Properties predicted by machine learning for materials that may not exist (not calculations)

- In₂Pd₄Y₃ in C2/m: ML-r²SCAN interband ε2 (1.5 eV) 17.0